Estimates for ideal, clean interfaces

## rhombohedral Bi3Se4(0001)/cubic NiSi2(111) interface
ML-predicted r²SCAN+rVV10 results
ideal work of separation (W_sep): 0.8 J m⁻²

## trigonal Sb2Te(0001)/hexagonal NbB2(10-11) interface
ML-predicted r²SCAN+rVV10 results
ideal work of separation (W_sep): 0.89 J m⁻²